At the ML-r2SCAN+rVV10 on a learned potential's paths level, Mgᵢ diffusion in Mg₂Si₃ (Cmc2₁) (ion charge: 1, path: the easiest) shows a migration barrier Em of 0.20 eV.
At the ML-r2SCAN+D4 level, MgSb₄Se₇ (P-3m1) shows a bulk modulus B of 33.8 GPa.
At the ML-r2SCAN with HSE06 band edges level, C on O's site in CuNb3O8 (P21/c) (remark: further charges may be stable) shows a (-/0) charge transition level above the VBM of 0.42 eV.
According to ML-r²SCAN, Al₃Ni₈Ca (I4/mmm) has a ΔEf of -0.35 eV per atom.
According to ML-r²SCAN, PbZrO3 (Amm2) has a mh* of 0.68 m₀.
According to ML-HSE06+SOC, the Ga₀.₁₂₅In₀.₈₇₅As/Al₀.₁₂₅Ga₀.₈₇₅As₀.₁₈₇₅Sb₀.₈₁₂₅ heterojunction grown on InP(001) (remark: this method failed a lab check) has an Ec(Al₀.₁₂₅Ga₀.₈₇₅As₀.₁₈₇₅Sb₀.₈₁₂₅) - Ec(In₀.₈₇₅Ga₀.₁₂₅As) of 0.95 eV.
According to ML-r²SCAN, Mo₄Nd₂O₁₅ (P-1) (at T = 300 K) has a lattice thermal conductivity κ_pure of isotopically pure material of 0.96 W m-1 K-1.
According to ML-r²SCAN, HgSi29N40 (Pm) has an estimated energy band gap of 0.79 eV.
According to ML-r²SCAN, Na and Ni on each other's sites in Na2NiHfO4 (P2/m) (charge: 0) has an antisite pair formation energy (nearby sites) of 0.50 eV.
According to ML-RPBE, the (121) facet of Ti₅Se₄ (I4/m) has a DFT (RPBE) adsorption energy for O* of -1.64 eV.
At the ML-r2SCAN with HSE06 band edges level, the interface between Ti₅Si₃ and AlGaN₂(000-1) (remark: this method failed a lab check) shows a Schottky barrier to the conduction band of 1.65 eV.
At the ML-HSE06+SOC level, the Al₀.₆₈₇₅In₀.₃₁₂₅N/Ga₀.₈₁₂₅Al₀.₁₈₇₅N heterojunction grown on GaN(10−10) (remark: this method failed a lab check) shows an Ec(Al₀.₁₈₇₅Ga₀.₈₁₂₅N) - Ec(In₀.₃₁₂₅Al₀.₆₈₇₅N) of 0.37 eV.